Surrogate-model predictions

compound & theory & remark & result \\
\hline
Ti$_{3}$AlN(100) (Pm-3m) grown on Ni$_{3}$P(110) (I-4) & surrogate r2SCAN+rVV10 & - & ideal work of separation (W$_{sep}$) 3.42 J m⁻² \\
Sb$_{2}$Te(0001) (P-3m1) grown on IrO$_{2}$(101) (P4$_{2}$/mnm) & surrogate r2SCAN+rVV10 & - & ideal work of separation (W$_{sep}$) 1.06 J m⁻² \\
SrHCl(001) (P4/nmm) grown on SrCaSi(001) (Pnma) & surrogate r2SCAN+rVV10 & - & ideal work of separation (W$_{sep}$) 0.42 J m⁻² \\
BeO(11-20) (P6$_{3}$mc) grown on CoF$_{2}$(110) (P4$_{2}$/mnm) & surrogate r2SCAN+rVV10 & - & ideal work of separation (W$_{sep}$) 0.87 J m⁻² \\
Zr(10-11) (P6$_{3}$/mmc) grown on AlB$_{2}$(10-12) (P6/mmm) & surrogate r2SCAN+rVV10 & - & ideal work of separation (W$_{sep}$) 5.15 J m⁻² \\
AcH$_{2}$(111) (Fm-3m) grown on TaSb$_{2}$(20-1) (C2/m) & surrogate r2SCAN+rVV10 & - & ideal work of separation (W$_{sep}$) 1.58 J m⁻² \\
Ni(110) (Fm-3m) grown on SnSb$_{2}$Te$_{4}$(0001) (R-3m) & surrogate r2SCAN+rVV10 & this method failed a lab check: work of separation & ideal work of separation (W$_{sep}$) 2.19 J m⁻² \\
NiSb(10-10) (P6$_{3}$/mmc) grown on Cs$_{2}$PbCl$_{6}$(100) (Fm-3m) & surrogate r2SCAN+rVV10 & this method failed a lab check: work of separation & ideal work of separation (W$_{sep}$) 0.2 J m⁻² \\
TmTl(110) (Pm-3m) grown on MgMoN$_{2}$(10-10) (P6$_{3}$/mmc) & surrogate r2SCAN+rVV10 & this method failed a lab check: work of separation & ideal work of separation (W$_{sep}$) 1.96 J m⁻² \\
PtCoO$_{2}$(0001) (R-3m) grown on MgCl$_{2}$(0001) (P-3m1) & surrogate r2SCAN+rVV10 & this method failed a lab check: work of separation & ideal work of separation (W$_{sep}$) 0.51 J m⁻² \\
TaN(10-11) (P-6m2) grown on Pt$_{2}$B(0001) (P6$_{3}$/mmc) & surrogate r2SCAN+rVV10 & - & ideal work of separation (W$_{sep}$) 4.64 J m⁻² \\
Pt3Sn(111) on SiC(11−20) (4H structure) & surrogate r2SCAN+rVV10 & this method failed its lab check & separation work 3.32 J m⁻² \\
YIr$_{2}$(111) (Fd-3m) grown on SnSe(100) (Pnma) & surrogate r2SCAN+rVV10 & this method failed a lab check: work of separation & ideal work of separation (W$_{sep}$) 2.6 J m⁻² \\
Ir$_{4}$Si$_{5}$(100) (P2$_{1}$/m) grown on MnPt(110) (P4/mmm) & surrogate r2SCAN+rVV10 & - & ideal work of separation (W$_{sep}$) 3.31 J m⁻² \\
Fm-3m ThGe(100) on P63/mmc AlTi4N3(0001) & surrogate r2SCAN+rVV10 & - & ideal work of separation (W$_{sep}$) 3.1 J m⁻² \\
LaZn$_{5}$(10-10) (P6/mmm) grown on Cu$_{3}$NbSe$_{4}$(110) (P-43m) & surrogate r2SCAN+rVV10 & this method failed a lab check: work of separation & ideal work of separation (W$_{sep}$) 1.66 J m⁻² \\